Properties predicted by machine learning for materials that may not exist (not calculations).

## CuAg$_4$Sc$_5$ (P4/mmm, No. 123)
ML-r2SCAN results
elastic constant (C13): 75 GPa

## Mo$_4$AlY$_6$N$_6$ (Pbcn, No. 60)
ML-r2SCAN results
elastic constant (C13): 100 GPa

## SnAgIn$_6$Al (Cm, No. 8)
ML-r2SCAN results
elastic constant (C13): 38 GPa

## W$_2$CTl (P6$_3$/mmc, No. 194)
ML-r2SCAN results
elastic constant (C13): 111 GPa

## V$_3$Co$_3$Sb$_2$O$_{16}$ (P$\bar{1}$, No. 2)
ML-r²SCAN+U results
elastic constant (C13): 62 GPa

## LaTb3Te4S2 (P3m1)
ML-r2SCAN results
elastic constant (C13): 33 GPa

## YVNi8B2 (P6/mmm)
ML-r2SCAN results
elastic constant (C13): 128 GPa

## Be4Al12Co5Ag (P4/mmm)
ML-r2SCAN results
elastic constant (C13): 89 GPa

## SiSnAl6 (P4/mmm)
ML-r2SCAN results
elastic constant (C13): 61 GPa

## PuInCu4PdPt (P-62m)
ML-r2SCAN results
elastic constant (C13): 99 GPa

## Si$_7$Ru$_4$O$_{15}$Cl$_2$ (R$\bar{3}$m, No. 166)
ML-r2SCAN results
elastic constant (C13): 22 GPa

## Sr6Ga4B2Ir9Pd3 (P63mc)
ML-r2SCAN results
elastic constant (C13): 88 GPa